1. bct In, aluminum dissolved at low concentration: ML-r²SCAN solution energy referenced to the solute's elemental chemical potential 0.55 eV
2. HfNi3Zn9 (space group R-3m, No. 166): ML-r²SCAN predicted electronic band gap 0.00 eV
3. BiSb7Te12 (space group C2/m, No. 12), Pb substituting for Bi (PbBi): ML-r2SCAN+rVV10 with HSE06 band edges (remark: further charges may be stable) (-1/0) defect level above the top of the valence band 0.00 eV
4. Ca2Cu6As5 (space group C2/m): ML-r²SCAN heat of formation -0.44 eV per atom
5. TiReB (space group P-62m, No. 189): ML-r²SCAN plasma energy ħω_p 2.95 eV
6. melt-quenched amorphous (SiO2)0.78(Ta2O5)0.22: ML-r2SCAN+rVV10 (remark: a learned potential made the glass) E_form -2.98 eV per atom
7. BeAlO(PO4) (space group Pnma, No. 62): ML-HSE predicted electronic band gap 7.57 eV
8. La2MgAl(210) slab (space group Fm-3m, No. 225): ML-r²SCAN E_vac − E_F 3.03 eV
9. amorphous Ta52S41Mg7 oxide: ML-r²SCAN (remark: a learned potential made the glass) E_form -2.60 eV per atom
10. a-Co72B12P16 (at.%): ML-r²SCAN (remark: a learned potential made the glass) density ρ 7.92 g cm⁻³
11. Sr8Ga3SnHg2 (space group Cm, No. 8): ML-r²SCAN (remark: without LO-TO splitting) maximum zone-center phonon frequency (no LO-TO splitting) 176 1/cm
12. K0.5Ag0.5NbO3/Sr0.5Ca0.5Zr0.5Ti0.5O3 interface, coherently strained to (001)-oriented KTaO3: an ML model of a dielectric-dependent hybrid + SOC (remark: this method failed a lab check) conduction band offset of Sr0.5Ca0.5Zr0.5Ti0.5O3 with respect to K0.5Ag0.5NbO3 1.36 eV
13. a-Be0.6Zr0.4O1.4/InP insulator-semiconductor interface: ML-r2SCAN with hybrid band edges (remark: a learned potential made the glass; this method failed a lab check) ΔE_c (Be0.6Zr0.4O1.4 minus InP) 2.74 eV
14. melt-quenched amorphous Ga9Ge27Te64 (at.%): an ML model of a learned potential density ρ 5.30 g cm⁻³
15. HgBiOF3 (space group P4/nmm, No. 129): ML-r²SCAN compression modulus 96 GPa
16. ZrZn2Al5(107) slab (space group I4/mmm, No. 139): ML-BEEF-vdW, on RPBE's structures adsorption energy ΔE_N calculated with the BEEF-vdW functional -1.11 eV